Neural-network predictions for known or invented materials.

Formula & Space group & System & Theory & Result \\
\hline
MnV7Au & I4/mmm & (110) surface & ML-RPBE & energy of adsorption of OH (GGA-RPBE) -1.69 eV \\
trigonal Ba$_3$Ti$_{12}$Ge$_3$Bi$_4$Pd$_2$ & P31m, No. 157 & (21$\bar{3}$0) surface plane & ML-RPBE & energy of adsorption of CO (GGA-RPBE) -2.20 eV \\
orthorhombic CoFe$_7$AsP$_7$ & Pnma, No. 62 & (010) surface plane & an ML model of the study of adsorption in HSE06+D4 (starting from r2SCAN's structures) & O adsorption energy (HSE06+D4) 0.11 eV \\
monoclinic Tl$_3$SiTe$_3$ & C2/c, No. 15 & (100) surface plane & ML-RPBE & RPBE-calculated carbon adsorption energy ΔE_C* 4.76 eV \\